Surrogate-model predictions

Formula	Symmetry	Case	Theory	Remark	Result
α-aluminium oxide	R-3c, rhombohedral	nitrogen interstitial neighboring the copper interstitial	surrogate HSE06	-	binding energy for neutral defects (energy cost of separating the pair) 5.12 eV
4H-carborundum	-	strontium on the silicon site neighboring nitrogen on the carbon site	ML-estimated HSE06	-	binding energy for N<sub>C</sub><sup>+1</sup> + Sr<sub>Si</sub><sup>-2</sup> → (N<sub>C</sub>–Sr<sub>Si</sub>)<sup>-1</sup> (energy cost of separating the pair) 2.24 eV
InGaZnO<sub>4</sub> (indium gallium zinc oxide)	P2/m, monoclinic	vacancy on the zinc sublattice neighboring antimony on the indium site, atomically ordered alloy	ML-estimated HSE06	-	binding energy for Sb<sub>In</sub><sup>+2</sup> + V<sub>Zn</sub><sup>-1</sup> → (Sb<sub>In</sub>–V<sub>Zn</sub>)<sup>+1</sup> (energy cost of separating the pair) 0.93 eV
2H-aluminium nitride	-	titanium on the aluminum site neighboring phosphorus on the nitrogen site	ML-HSE06	-	binding energy for P<sub>N</sub><sup>+2</sup> + Ti<sub>Al</sub><sup>+1</sup> → (P<sub>N</sub>–Ti<sub>Al</sub>)<sup>+3</sup> (energy cost of separating the pair) -0.77 eV
elemental silicon-I	-	iron interstitial neighboring the cobalt interstitial	estimated HSE06	shallow levels aren't counted	ε(+1/0) − E<sub>v</sub> 1.02 eV
alpha-stannous oxide	P4/nmm, tetragonal	cobalt interstitial neighboring zirconium on the tin site	estimated HSE06	shallow levels aren't counted	ε(+2/+1) − E<sub>v</sub> 0.41 eV
beta-gallia	C2/m, monoclinic	oxygen self-interstitial neighboring lanthanum on the gallium site	ML-estimated HSE06	-	binding energy for Fermi level at the host's own trapped hole's level (energy cost of separating the pair) 0.54 eV
ZnO (zinc(II) oxide)	P6<sub>3</sub>mc, hexagonal	interstitial nickel diffusion, wurtzite, neutral	ML-HSE06	-	migration barrier 0.75 eV
polar orthorhombic hafnium dioxide	Pca2<sub>1</sub>, orthorhombic	selenium on the oxygen site neighboring lutetium on the hafnium site	estimated HSE06	-	binding energy for Lu<sub>Hf</sub><sup>-1</sup> + Se<sub>O</sub><sup>-2</sup> → (Lu<sub>Hf</sub>–Se<sub>O</sub>)<sup>-3</sup> (energy cost of separating the pair) 0.07 eV
Ge (germanium)	Fd-3m, cubic	vacancy-mediated manganese diffusion on the germanium sublattice, diamond-cubic, neutral	ML-estimated r²SCAN	-	migration barrier 0.94 eV
zinc-blende InP	F-43m	Mo on In's site next to interstitial F	ML-estimated HSE06	-	binding energy for neutral defects (energy cost of separating the pair) 1.44 eV
CuAu-I ordered GaInAs<sub>2</sub>	P-4m2, tetragonal	molybdenum on the gallium site neighboring beryllium on the indium site, atomically ordered alloy	ML-HSE06	-	binding energy for neutral defects (energy cost of separating the pair) 0.79 eV
wurtzite GaN	P63mc	interstitial Ga next to interstitial H	ML-HSE06	-	binding energy for Ga<sub>i</sub><sup>+3</sup> + H<sub>i</sub><sup>+1</sup> → (Ga<sub>i</sub>–H<sub>i</sub>)<sup>+4</sup> (energy cost of separating the pair) -0.98 eV
SnO<sub>2</sub> (stannic oxide)	P4<sub>2</sub>/mnm, tetragonal	vacancy-mediated carbon diffusion on the oxygen sublattice, rutile, +2 charge state	ML-estimated HSE06	-	migration barrier 2.18 eV
α-quartz silicon dioxide	-	tellurium on the oxygen site neighboring aluminum on the silicon site	estimated HSE06	shallow levels aren't counted	E<sub>c</sub> − ε(0/-1) 4.24 eV
rhombohedral perovskite lanthanum aluminum oxide	-	zirconium on the lanthanum site neighboring magnesium on the aluminum site	estimated HSE06	-	binding energy for Mg<sub>Al</sub><sup>+1</sup> + Zr<sub>La</sub><sup>+1</sup> → (Mg<sub>Al</sub>–Zr<sub>La</sub>)<sup>+2</sup> (energy cost of separating the pair) 0.33 eV
HfSiO4	I41/amd	Si on Hf's site next to Zr on Hf's site	estimated HSE06	-	binding energy for Si<sub>Hf</sub><sup>-2</sup> + Zr<sub>Hf</sub><sup>-1</sup> → (Si<sub>Hf</sub>–Zr<sub>Hf</sub>)<sup>-3</sup> (energy cost of separating the pair) -0.26 eV
Nb (niobium metal)	Im-3m, cubic	vacancy-mediated chromium diffusion on the niobium sublattice, bcc	estimated r²SCAN	-	migration barrier 1.02 eV
bixbyite indium sesquioxide	Ia-3, cubic	vacancy on the oxygen sublattice neighboring sulfur on the oxygen site	ML-HSE06	-	binding energy for Fermi level at the conduction band minimum (energy cost of separating the pair) 0.46 eV
cubic diamond (carbon)	-	chlorine interstitial neighboring a substitutional germanium dopant	ML-HSE06	shallow levels aren't counted	ε(+1/0) − E<sub>v</sub> 2.88 eV
zinc-blende gallium(III) arsenide	-	tungsten on the gallium site neighboring aluminum on the gallium site	ML-predicted HSE06	shallow levels aren't counted	ε(0/-1) − E<sub>v</sub> 1.31 eV
ZrO<sub>2</sub> (zirconium oxide)	P2<sub>1</sub>/c, monoclinic	interstitial nitrogen diffusion, monoclinic, +1 charge state	ML-predicted HSE06	-	migration barrier 2.48 eV
rutile titania	P4<sub>2</sub>/mnm, tetragonal	germanium on the titanium site neighboring arsenic on the titanium site	surrogate HSE06	shallow levels aren't counted	ε(+1/-1) − E<sub>v</sub> 2.78 eV
h-BN	P63/mmc	C on B's site next to interstitial Li	ML-HSE06	-	binding energy for C<sub>B</sub><sup>0</sup> + Li<sub>i</sub><sup>0</sup> → (C<sub>B</sub>–Li<sub>i</sub>)<sup>0</sup> (energy cost of separating the pair) 1.91 eV
alpha-quartz GeO2	P3121	S on O's site next to Si on Ge's site	estimated HSE06	-	binding energy for S<sub>O</sub><sup>0</sup> + Si<sub>Ge</sub><sup>0</sup> → (S<sub>O</sub>–Si<sub>Ge</sub>)<sup>0</sup> (energy cost of separating the pair) -0.41 eV
zinc-blende SiGe	F-43m	Cu on Ge's site next to interstitial H, an ordered alloy	estimated HSE06	shallow levels aren't counted	ε(0/-1) − E<sub>v</sub> 0.37 eV
hexagonal lanthanum(III) oxide	P-3m1, trigonal	magnesium on the lanthanum site neighboring boron on the lanthanum site	ML-HSE06	-	binding energy for B<sub>La</sub><sup>0</sup> + Mg<sub>La</sub><sup>-1</sup> → (B<sub>La</sub>–Mg<sub>La</sub>)<sup>-1</sup> (energy cost of separating the pair) 0.28 eV
sinoite (disilicon dinitride oxide)	-	nitrogen on the oxygen site neighboring chlorine on the nitrogen site	estimated HSE06	-	binding energy for Cl<sub>N</sub><sup>+2</sup> + N<sub>O</sub><sup>-1</sup> → (Cl<sub>N</sub>–N<sub>O</sub>)<sup>+1</sup> (energy cost of separating the pair) 1.76 eV
bixbyite scandium(III) oxide	-	indium on the scandium site neighboring beryllium on the scandium site	surrogate HSE06	-	binding energy for neutral defects (energy cost of separating the pair) 0.17 eV
HfZrO4	Pc	Li on Zr's site next to interstitial Be, an ordered alloy	ML-estimated HSE06	-	binding energy for Li<sub>Zr</sub><sup>-3</sup> + Be<sub>i</sub><sup>+2</sup> → (Li<sub>Zr</sub>–Be<sub>i</sub>)<sup>-1</sup> (energy cost of separating the pair) 2.37 eV
tetragonal strontium titanium oxide	I4/mcm, tetragonal	potassium interstitial neighboring iron on the titanium site	estimated HSE06	shallow levels aren't counted	ε(+1/0) − E<sub>v</sub> 0.88 eV
rock-salt magnesia	-	zirconium on the magnesium site neighboring aluminum on the magnesium site	ML-HSE06	-	binding energy for neutral defects (energy cost of separating the pair) 0.38 eV